Note: every value here is a machine-learned estimate of the named method's result; none was calculated or measured. Some random noise has been added.

In the ML-HSE06 description of a complex of Ga occupying one Sn site and interstitial Al at nearest-neighbour separation in litharge-type SnO, the defect-pair binding energy (all species neutral, positive for attraction) is 1.9 eV.
For Cl substituting for O with a single Ta interstitial as its nearest neighbour in quartz-type GeO2, we find the ML-HSE06 neutral-state binding energy to be about -1.0 eV.
ML-r2SCAN dopant segregation energy (best interface site relative to the semiconductor interior, negative if the interface is preferred) for the H_i defect at the boundary between Ge(001) and a film of PdGe (MnP type) (remark: an idealized interface): about -1.11 eV.
The short answer is that the ML-HSE06 association energy (energy released on pairing, with all species neutral) for substitutional C adjacent to Ba substituting for Si in silicon is 1.2 eV.
For reference, the ML-HSE06 neutral-state binding energy for P at a site normally held by O immediately neighbouring one Mo atom in an interstitial position in α-Al2O3 is about 5.83 eV.
The entry for bulk 2H-MoS2 with one C atom in place of a host Mo atom sitting right next to the Re-on-Mo substitution records the ML-HSE06 neutral-pair binding energy (positive when the pair is more stable than its separate neutral parts) as about 0.63 eV.
The entry for CeO2 (Fm-3m) with the P-on-O substitution sitting right next to As at a site normally held by Ce records the ML-HSE06 complex binding energy (sum of the two neutral formation energies minus that of the neutral pair) as 6.3 eV.
